compound  space group  case  functional  remark  result
non-crystalline La–Si–Ti–O–N (22.9 at.% La, 14 at.% Si, 1.9 at.% Ti, 50.7 at.% O and 10.4 at.% N)  -  -  an ML model of a learned potential  -  ρ 5.12 g/cm^3
amorphous Hf55Te28Y17 oxynitride with 38% N  -  -  ML-r²SCAN  a learned potential made the glass  ε(0) 22.1
Fm-3m CdO(100) on P63mc AlN(10-10)  -  -  ML-r2SCAN+rVV10 with HSE06 band edges  -  valence band offset ΔE$_{v}$ (positive if lower in AlN) -0.33 eV
P42/nmc HfO2(100) on I41/a CaMoO4(001)  -  -  ML-r2SCAN+rVV10 with HSE06 band edges  -  valence band offset ΔE$_{v}$ (positive if lower in CaMoO$_{4}$) 1.12 eV
amorphous Si85Sc15 oxide  -  -  ML-r²SCAN  a learned potential made the glass  formation energy -3.00 eV atom⁻¹
mazorite (barium phosphate)  -  -  ML-r²SCAN  -  average linear thermal expansion coefficient at 300 K 15.1 ×10⁻⁶ K⁻¹
non-crystalline Hf–Nb–Si–O (18.7 at.% Hf, 9.5 at.% Nb, 3.5 at.% Si and 68.3 at.% O)  -  -  ML-r2SCAN with HSE06's shift  a learned potential made the glass; this method failed a lab check  estimated Tauc optical gap 4.42 eV
CaZn4Se5  P213  -  ML-r2SCAN+rVV10  -  formation enthalpy -1.03 eV atom⁻¹
Ti6Rh5Ga  Immm  -  ML-r²SCAN  -  estimated E$_{gap}$ 0.00 eV
ordered CdTe$_{0.5}$Se$_{0.5}$  P$\bar{4}$m2  neutral Se vacancy (V$_{Se}$), μ_Se at the Se-rich limit  ML-r2SCAN+rVV10  -  formation energy E$_{f}$ 3.01 eV
interface of Na$_{0.5}$K$_{0.5}$NbO$_{3}$ with LaSc$_{0.75}$Al$_{0.25}$O$_{3}$, strained to LSAT (001)  -  -  an ML model of a dielectric-dependent hybrid with spin–orbit coupling  this method failed a lab check  valence band offset ΔE$_{v}$ (positive if lower in LaAl$_{0.25}$Sc$_{0.75}$O$_{3}$) -0.14 eV
NaS$_{3}$ScV  C2/m  -  ML-HSE  -  formation enthalpy -1.73 eV atom⁻¹
interface of Cd$_{0.625}$Zn$_{0.375}$Se with AlSb$_{0.5625}$As$_{0.4375}$, strained to InAs (001)  -  -  ML-HSE06 with spin–orbit coupling  this method failed a lab check  valence band offset ΔE$_{v}$ (positive if lower in AlAs$_{0.4375}$Sb$_{0.5625}$) -0.90 eV
O$_{2}$RbTl  R$\bar{3}$m  -  ML-r²SCAN  -  electronic part of the relative permittivity (ε$_{el}$) 4.71
PtSn$_{4}$ on top of Si(001), with segregated Ga  -  -  ML-r2SCAN with HSE06 band edges  this method failed a lab check  Schottky barrier height for electrons 0.64 eV
Bi$_{3}$InPt$_{4}$Sr$_{2}$  P$\bar{4}$m2  -  ML-r2SCAN+rVV10  -  estimated E$_{gap}$ 0.00 eV